monoclinic HgCdBa4Te2O12 (space group #14), at 300 K by ML-r2SCAN+rVV10 => isotopically pure lattice thermal conductivity 1.2 W/(m·K)
cubic ZnLu2S4 (space group #227), at 300 K by ML-r2SCAN+rVV10 => isotopically pure lattice thermal conductivity 7 W/(m·K)
monoclinic AsSe2 (space group #4) by ML-r2SCAN+rVV10 => mean κ_lat at 300 K with no phonon–isotope scattering (r2SCAN phonon BTE) 1.0 W/(m·K)
tetragonal CdMgSi2As4 (space group #82) by ML-DFT (r2SCAN) => mean κ_lat at 300 K with no phonon–isotope scattering (r2SCAN phonon BTE) 10 W/(m·K)
trigonal VCa2N3 (space group #156) by ML-DFT (r2SCAN) => mean κ_lat at 300 K with no phonon–isotope scattering (r2SCAN phonon BTE) 7 W/(m·K)
TlAl3Sb4 (space group P-43m), temperature: 300 by ML-r2SCAN+rVV10 => mean κ_lat at 300 K with no phonon–isotope scattering (r2SCAN phonon BTE) 10 W/(m·K)
orthorhombic PbCa3Se4 (space group #25), at 300 K by ML-r2SCAN+rVV10 => isotopically pure lattice thermal conductivity 4 W/(m·K)
cubic MgLi2Si (space group #216), temperature: 300 by ML-DFT (r2SCAN) => mean κ_lat at 300 K with no phonon–isotope scattering (r2SCAN phonon BTE) 4 W/(m·K)
monoclinic GaNaTe2 (space group #12) by ML-DFT (r2SCAN) => mean κ_lat at 300 K with no phonon–isotope scattering (r2SCAN phonon BTE) 0.7 W/(m·K)
hexagonal Ta9Sc2La4H9O27 (space group #176), at 300 K by ML-DFT (r2SCAN) => isotopically pure lattice thermal conductivity 3.2 W/(m·K)
NaAg3Sc4S8 (space group R-3m), temperature: 300 by ML-r2SCAN+rVV10 => mean κ_lat at 300 K with no phonon–isotope scattering (r2SCAN phonon BTE) 1.2 W/(m·K)
trigonal Al3GeIrO8 (space group #162) by ML-DFT (r2SCAN) => mean κ_lat at 300 K with no phonon–isotope scattering (r2SCAN phonon BTE) 30 W/(m·K)
triclinic W2Li2O7 (space group #2) by ML-DFT (r2SCAN) => mean κ_lat at 300 K with no phonon–isotope scattering (r2SCAN phonon BTE) 4 W/(m·K)
cubic Na2AsS3 (space group #199) by ML-r2SCAN+rVV10 => mean κ_lat at 300 K with no phonon–isotope scattering (r2SCAN phonon BTE) 0.6 W/(m·K)
orthorhombic ScNa3B4O9 (space group #30), at 300 K by ML-DFT (r2SCAN) => isotopically pure lattice thermal conductivity 1.4 W/(m·K)
monoclinic Cu2CeNa2S4 (space group #12), at 300 K by ML-DFT (r2SCAN) => isotopically pure lattice thermal conductivity 1.9 W/(m·K)
tetragonal Li2AgPSe4 (space group #121), at 300 K by ML-DFT (r2SCAN) => isotopically pure lattice thermal conductivity 1.1 W/(m·K)
tetragonal FeMgZnF6 (space group #102), at 300 K by ML-r2SCAN+U => isotopically pure lattice thermal conductivity 7 W/(m·K)
monoclinic Al2Sr3As4 (space group #15), at 300 K by ML-DFT (r2SCAN) => isotopically pure lattice thermal conductivity 2.0 W/(m·K)
monoclinic TaGa3Ba3Ge2O14 (space group #4), at 300 K by ML-DFT (r2SCAN) => isotopically pure lattice thermal conductivity 2.3 W/(m·K)
cubic double perovskite GaSr2SbO6, at 300 K by ML-DFT (r2SCAN) => isotopically pure lattice thermal conductivity 5 W/(m·K)
orthorhombic HfLa2Se5 (space group #62), at 300 K by ML-DFT (r2SCAN) => isotopically pure lattice thermal conductivity 1.4 W/(m·K)
orthorhombic Ag8Al8Te9Se3O4 (space group #59) by ML-r2SCAN+rVV10 => mean κ_lat at 300 K with no phonon–isotope scattering (r2SCAN phonon BTE) 0.7 W/(m·K)
monoclinic V3NbO10 (space group #4), at 300 K by ML-r2SCAN+U => isotopically pure lattice thermal conductivity 2.5 W/(m·K)
Sr2PtZrO6 (space group Fm-3m) by ML-DFT (r2SCAN) => mean κ_lat at 300 K with no phonon–isotope scattering (r2SCAN phonon BTE) 5 W/(m·K)
monoclinic SrGeSe2 (space group #14), at 300 K by ML-r2SCAN+rVV10 => isotopically pure lattice thermal conductivity 2.0 W/(m·K)
orthorhombic Pd3Nb2Se7S (space group #55) by ML-DFT (r2SCAN) => mean κ_lat at 300 K with no phonon–isotope scattering (r2SCAN phonon BTE) 10 W/(m·K)
trigonal Ga7Mg9SbP12 (space group #152), temperature: 300 by ML-r2SCAN+rVV10 => mean κ_lat at 300 K with no phonon–isotope scattering (r2SCAN phonon BTE) 2.9 W/(m·K)
orthorhombic InBiS2 (space group #62), temperature: 300 by ML-r2SCAN+rVV10 => mean κ_lat at 300 K with no phonon–isotope scattering (r2SCAN phonon BTE) 2.1 W/(m·K)
hexagonal Si3N4 (space group #176), temperature: 300 by ML-DFT (r2SCAN) => mean κ_lat at 300 K with no phonon–isotope scattering (r2SCAN phonon BTE) 199 W/(m·K)
orthorhombic Zn2Cu3O5 (space group #16), at 300 K by ML-r2SCAN+U => isotopically pure lattice thermal conductivity 14 W/(m·K)
orthorhombic MnSi2As2Cl2 (space group #71) by ML-r2SCAN+rVV10 => mean κ_lat at 300 K with no phonon–isotope scattering (r2SCAN phonon BTE) 7 W/(m·K)